Estimates, from a fitted model

# ML-estimated average atomic volume [Å³/atom]; ML-estimated highest phonon frequency [wavenumbers]; ML-estimated Youngs modulus [gigapascals]; ML-estimated Debye temperature [kelvin]; ML-estimated thermal conductivity [W/m·K]
Ca2In13Rh6 | 21 228 110 249 15
Sr3GeI2 | 38 156 37 186 0.9
Mg3GaPd2 | 17.2 308 100 311 43
TlH3Si2S3 | 20 2041 22 186 1.7
GaBBr4 | 30 783 13 119 0.9
Sb4C3 | 21 934 38 183 9
Cs2AgMoF6 | 18.5 519 36 201 1.0
PbSb2O3B8H2 | 14.6 2391 57 282 4.0
Ce2AgB3H | 14.8 1259 130 338 6.1
Mo2P2Ir | 14.1 480 280 387 14
Zn3Fe20B6 | 10.6 627 220 479 15
RbC2S2AgO4F6 | 15.6 1548 17 182 0.8
Ba2Ti2Bi2OF2 | 22 470 77 205 1.3
Er4O3Se4 | 19.2 476 90 239 2.7
Ni0.5Co0.5S | 14.9 413 120 373 15
K2PbSe2Br8 | 33 225 16 124 0.36
As3Pt4 | 16.9 249 110 215 12
Pna2_1 CuNaAlF6 | 11.6 703 80 441 2.7
RbLaCr2O8 | 15.7 961 50 284 2.2
Ti2TeH5N9 | 11.8 2801 38 318 2.0
Cd12S3BrF21 | 15.2 530 63 267 1.3
NbSb0.94V0.06F10 | 15.5 840 27 225 1.2
R-3c Na2WO8 | 13.6 1076 44 288 1.4
Ir7B3 | 11.9 584 280 295 14